Rough figures, taken from calculations and perturbed at random.

What does approximate r2SCAN meta-GGA give for the segregation energy (from the interior of Si) of Si₀.₅Ge₀.₅ on (111) Si with Mg substitution for either Ge or Si at the interface (areal density 0.65 × 10¹⁴ cm⁻²) (remark: the alloy is an ordered stand-in)? about -0.41 eV.
For the energy relative to the main interface site (in place of P, in the second atomic layer of In0.5Al0.5P) for the In₀.₅Al₀.₅P/In₀.₅Ga₀.₅P(001) heterostructure with an interfacial P atom replaced by Bi (areal density 1.55 × 10¹⁴ cm⁻²), the approximate r2SCAN meta-GGA value is about 0.15 eV.
Our approximate r2SCAN meta-GGA estimate of the transition level above valence band (0/-1) for the Zr_Hf defect in monoclinic HfO₂ (P2₁/c) is about 4.64 eV.
Within the approximate r2SCAN meta-GGA approximation, the activation energy of diffusion for Zn migration by the vacancy mechanism in Ni (Fm-3m, fcc, on Ni's site, paired with a vacancy of Ni) takes the value 2.40 eV.
The entry for C in place of Ge or Si at the interface of Si on Si0.75Ge0.25(001) (1.66×10¹⁴ per cm²) (remark: the alloy is an ordered stand-in) records the approximate r2SCAN meta-GGA segregation energy (from the interior of Si0.75Ge0.25) as about -0.07 eV.
With exchange and correlation described by approximate r2SCAN+rVV10, the work of separation for R-3m As(0001) on P63mc ZnS(0001)A [4H polytype] (remark: this method failed a lab check: work of separation) is about 0.10 J/m².
With the approximate HSE06 hybrid DFT functional, the binding energy (positive if they attract) (N_S(-1) + N_S(-1) → N_S–N_S(-2)) for N on S's site next to N on S's site in 2H-MoS2 (P63/mmc) (remark: N_S–N_S(-2) has its parts in two layers) works out to about 0.08 eV.
In the approximate r2SCAN meta-GGA description of Be on Al's site next to Sc on Al's site in wurtzite AlN (P63mc), the transition level above valence band (0/-1) is 0.59 eV.
Entry for the As_Ge-Oᵢ complex in diamond-cubic Ge: approximate HSE06 hybrid DFT binding energy (positive if they attract) (between neutral defects) = about -0.01 eV.
The conduction offset (film less substrate) that approximate r2SCAN+rVV10 with HSE06 band edges assigns to a film of trigonal Te(101̄0) on cubic La₂Hf₂O₇(110) is -3.7 eV.
Note that the approximate HSE06 hybrid DFT binding energy (positive if they attract) (between neutral defects) for the B_Si-Oᵢ complex in diamond cubic Si is about -0.17 eV.
The short answer is that the approximate HSE06 with spin–orbit coupling shift of the electron barrier for In substituting for Si in plane 4 (site 4, 4 Si neighbors) at the a-Ti₀.₃₃Si₀.₆₇/Si interface, sample 2 is about 0.44 eV.
With the approximate HSE06 hybrid DFT functional, the segregation energy (from the interior of Al0.25Ga0.75N) for an interstitial chlorine atom at the interface of Al₀.₂₅Ga₀.₇₅N grown on (0001)-oriented GaN (areal density 2.85 × 10¹⁴ cm⁻²) (remark: a nearly equal site gives another shift) works out to about -0.1 eV.
Turning to the cubic LuMg(100)/cubic PbS(100) interface (remark: this method failed a lab check: a barrier's change between two metals on one substrate), the approximate r2SCAN+rVV10 with HSE06 band edges electron barrier amounts to -0.20 eV.
Our approximate HSE06 with spin–orbit coupling estimate of the electron barrier from the first layer into the second for a Ga₀.₅Al₀.₅P/AlP heterostructure on Al₀.₅Ga₀.₅P(001) is about -0.52 eV.
The predicted metastable transition level above valence band (+3/+2) for Sn on Ga's site next to a vacancy of O in beta-Ga2O3 (C2/m) (remark: Sn_Ga–v_O(+3) has rearranged away from the named sites), using approximate r2SCAN meta-GGA, is 1.6 eV.
Entry for the Hf_Al-Ti_Al complex in wurtzite AlN (P6₃mc): approximate HSE06 hybrid DFT binding energy (positive if they attract) (Hf_Al(+1) + Ti_Al(+1) → Hf_Al–Ti_Al(+2)) = about -0.42 eV.
According to approximate r2SCAN meta-GGA, the lowest energy found relative to the nearest pair (charge 0, 3.85 Å apart) for the S_Si-Zn_Si complex in diamond cubic Si (Fd3̄m) equals 1.0 eV.
